Approximate values from a learned model for materials that may not exist

Rh(111)/1L PtTe2 by ML-r2SCAN+rVV10 -> unrelaxed W_sep 2.02 J/m^2
CuZn(110)/1L SnO by ML-r2SCAN+rVV10 -> unrelaxed W_sep 0.91 J/m^2
W(111)/1L SnS by ML-r2SCAN+rVV10 -> unrelaxed W_sep 4.13 J/m^2
TaS2/1L h-BN by ML-r2SCAN+rVV10 -> unrelaxed W_sep 0.28 J/m^2
monolayer Sb2Te3 on TiN(100) by ML-r2SCAN+rVV10 -> unrelaxed W_sep 0.70 J/m^2
monolayer SnSe on NiSi2(110) by ML-r2SCAN+rVV10 -> unrelaxed W_sep 0.68 J/m^2
TiN(110)/1L MoSSe (Se side down) by ML-r2SCAN+rVV10 -> unrelaxed W_sep 1.11 J/m^2
TaC(100)/1L TiS3 by ML-r2SCAN+rVV10 -> unrelaxed W_sep 0.99 J/m^2
Mo(100)/1L WS2 by ML-r2SCAN+rVV10 -> unrelaxed W_sep 1.90 J/m^2
Ru(11-20)/1L HfS2 by ML-r2SCAN+rVV10 -> unrelaxed W_sep 2.78 J/m^2
Al(111)/1L GaS by ML-r2SCAN+rVV10 -> unrelaxed W_sep 0.30 J/m^2
NiTe2/1L Bi2Se3 by ML-r2SCAN+rVV10 -> unrelaxed W_sep 0.29 J/m^2
Sn(101)/1L α-In2Se3 (octahedral In down) by ML-r2SCAN+rVV10 -> unrelaxed W_sep 0.48 J/m^2
monolayer PbI2 on RhTe2 by ML-r2SCAN+rVV10 -> unrelaxed W_sep 0.21 J/m^2
TiSe2/1L ZrS3 by ML-r2SCAN+rVV10 -> unrelaxed W_sep 0.28 J/m^2
TaN(100)/1L SnS2 by ML-r2SCAN+rVV10 -> unrelaxed W_sep 4.62 J/m^2